Machine-learning estimates, not calculations

* PdSi(111) grown on TiC(100): surrogate r2SCAN+rVV10 interface separation energy 2.6 J m⁻²
* Pt₃Sn(111) in contact with C(110) (diamond type): surrogate r2SCAN+rVV10 (remark: this method failed its lab check) work of interfacial separation per unit area 3.09 J m⁻²